# ML estimates for possibly hypothetical materials (not calculations)

[ML-HSE06 + spin-orbit coupling] In₀.₃₇₅Ga₀.₆₂₅As₀.₅Sb₀.₅/InAs₀.₈₇₅Sb₀.₁₂₅ heterostructure, pseudomorphic on GaSb(110) (remark: this method failed a lab check): hole barrier from the first layer into the second = 0.23 eV
[an ML model of the study of a defect (r2SCAN+rVV10, against HSE06's band edges)] WS2 (P63/mmc), Nb on W's site (remark: further charges may be stable): defect's formation energy in mid-gap, under the growth that favours it = -0.54 eV
[ML-r2SCAN] Ru₂Si in contact with InAlAs₂(001): interface energy = 1.11 J/m²
[ML-r2SCAN+U] LaAuO₃ (Ibca): shear modulus = 41.1 GPa
[ML-r2SCAN] Li₄AgAl₃O₈ (R3̄m): predicted band gap = 0.99 eV
[ML-r2SCAN] Cd₂Te₃O₈(111) (C2/c), from the bulk band edges: ionization energy = 6.47 eV
[ML-r2SCAN+rVV10] In(110) on a Sr₃Ti₂O₇(001) substrate (remark: this method failed a lab check): work of separation = 0.67 J/m²
[ML-r2SCAN] CaHf₇SiTeO₁₉ (Cm): mean lattice thermal conductivity with one isotope of each element at 300 K by the Boltzmann equation in r2SCAN = 2.57 W/(m K)
[ML-r2SCAN] SrYInAl (F4̄3m): formation energy = -0.38 eV/atom
[ML-r2SCAN] LaScSb (I4/mmm): formation energy = -1.03 eV/atom
[ML-r2SCAN+rVV10] AgMg(110) on CaTiO3(001) (orthorhombic perovskite structure) (remark: this method failed a lab check): work of separation = 1.16 J/m²
[ML-r2SCAN] DyMoO₄Br (P1̄): bulk modulus = 58 GPa